A fitted model's guesses for possibly hypothetical materials (not first-principles results).

formula, method, remark, predicted Tauc band gap [eV]
amorphous Al52Lu38Si10 oxide, ML-r2SCAN with HSE06's shift, a learned potential made the glass; this method failed a lab check, 5.67
"a-SiO₂–Al₂O₃–Na₂O (81 mol% SiO₂, 14.3 mol% Al₂O₃, 4.8 mol% Na₂O)", ML-r2SCAN with HSE06's shift, a learned potential made the glass; this method failed a lab check, 6.74
amorphous Zr₀.₃₅Sn₀.₁₂S₀.₅₃, ML-r2SCAN with HSE06's shift, a learned potential made the glass; this method failed a lab check, 2.05
amorphous Te₀.₈₇Pb₀.₁₃O₁.₈₇, ML-r2SCAN with HSE06's shift, a learned potential made the glass; this method failed a lab check, 3.56
amorphous Ga₀.₃₃Ca₀.₂₃Te₀.₄₄, ML-r2SCAN with HSE06's shift, a learned potential made the glass; this method failed a lab check, 1.63
amorphous W₀.₁Te₀.₇₉Se₀.₁₁, ML-r2SCAN with HSE06's shift, a learned potential made the glass; this method failed a lab check, 0.67
amorphous P₀.₁₁Te₀.₀₈Se₀.₈₁, ML-r2SCAN with HSE06's shift, a learned potential made the glass; this method failed a lab check, 1.26
amorphous Hf₀.₅₉Y₀.₄₁O₁.₇₉₅, ML-r2SCAN with HSE06's shift, a learned potential made the glass; this method failed a lab check, 5.49